Estimated by a model fitted to DFT

Q: What does ML-estimated r2SCAN+rVV10 give for TaMoN(001) grown on Cs2HgO2(101) (remark: this method failed a lab check: work of separation)?
A: The interfacial work of separation is 0.71 J/m².

Task: estimate the ML-estimated r2SCAN+rVV10 result for PdCoO2(0001) grown on YMg(100).
Answer: interfacial work of separation 5.73 J/m²

Q: What does ML-estimated r2SCAN+rVV10 give for Rh(111) in contact with Si-terminated CoSi(111) (remark: this method has passed no lab check, and failed one on pairs that react)?
A: The interfacial work of separation is 4.32 J/m².

Q: What does ML-estimated r2SCAN+rVV10 give for MoSi2(110) grown on W2B(001)?
A: The interfacial work of separation is 5.22 J/m².

Task: estimate the ML-estimated r2SCAN+rVV10 result for I4/mmm TiGa3(112) on P63/mmc Sr(0001).
Answer: interfacial work of separation 1.69 J/m²

Task: estimate the ML-estimated r2SCAN+rVV10 result for I4/mmm Gd2BiO2(001) on P-6m2 WC(10-11).
Answer: interfacial work of separation 3.38 J/m²

Q: What does ML-estimated r2SCAN+rVV10 give for Cu6Sn5(001) grown on Nb2Se(001)?
A: The interfacial work of separation is 1.23 J/m².

Q: What does ML-estimated r2SCAN+rVV10 give for Ca5P3O12F(11-20) grown on KDyS2(0001)?
A: The interfacial work of separation is 0.72 J/m².

Q: What does ML-estimated r2SCAN+rVV10 give for Fm-3m ScS(100) on I-42d SiO2(001) (remark: this method failed a lab check: work of separation)?
A: The interfacial work of separation is 1.36 J/m².

Q: What does ML-estimated r2SCAN+rVV10 give for Pt(111) on TiSi(001) (FeB structure) (remark: this method has passed no lab check, and failed one on pairs that react)?
A: The interfacial work of separation is 4.68 J/m².

Task: estimate the ML-estimated r2SCAN+rVV10 result for MoN(11-20) grown on ZnPtF6(01-12) (remark: this method failed a lab check: work of separation).
Answer: interfacial work of separation 2.92 J/m²

Q: What does ML-estimated r2SCAN+rVV10 give for I41md TaAs(001) on I-4 ZnGa2Se4(100) (remark: this method failed a lab check: work of separation)?
A: The interfacial work of separation is 1.23 J/m².

Q: What does ML-estimated r2SCAN+rVV10 give for Mo2GaC(10-12) grown on Ti5Si3(10-11)?
A: The interfacial work of separation is 4.24 J/m².

Task: estimate the ML-estimated r2SCAN+rVV10 result for V5Si3(110) grown on FeAl6(111).
Answer: interfacial work of separation 3.55 J/m²

Task: estimate the ML-estimated r2SCAN+rVV10 result for C2/m Nb2Se(001) on R-3m Pt3Te4(0001).
Answer: interfacial work of separation 0.72 J/m²

Task: estimate the ML-estimated r2SCAN+rVV10 result for C2/c Ta6S(10-1) on Pnma GdAlO3(100) (remark: this method failed a lab check: work of separation).
Answer: interfacial work of separation 2.31 J/m²